About these data: all values are estimated by a machine-learned model of the named method and are neither calculated nor measured. Some random noise has been added.

For the relaxed separation energy per unit area for Tl(0001)/MoB2(01-12) (rhombohedral MoB2 structure) with an amount of B equivalent to 0.42 ML between film and substrate (remark: not checked against measurements), the estimated r2SCAN value is 1.22 J/m2.
For the Cr(110)-on-La2O3(0001) (A-type sesquioxide structure) interface carrying 3.7e14 atoms/cm² of B (remark: this method failed a lab check: a work of adhesion's change between two substrates), estimated r2SCAN+rVV10 gives the relaxed separation work (lower of the values for leaving the impurity on the film or on the substrate) as 1.86 J/m2.
In the case of Sb(0001)/wurtzite-type AlN(11-20) with 5.6 Mg atoms per square nanometre between film and substrate (remark: this method failed its lab check), the work of separation after relaxation from estimated r2SCAN+rVV10 is 1.0 J/m2.
When Au(111) deposited over B at a coverage of 0.55 ML on fluorite-type NiSi2(110) (remark: this method has passed no lab check, and failed one on pairs that react) is treated with estimated r2SCAN+rVV10, the separation energy per unit area (after relaxation, impurity kept on the side that minimizes the energy) is 2.0 J/m2.
Our estimated r2SCAN estimate of the relaxed work of separation for a layer of Ag(001) on a substrate of HfO2(210) (polar orthorhombic hafnia structure) with Al at a coverage of 0.57 ML sandwiched between them (remark: not checked against measurements) is 1.8 J/m2.
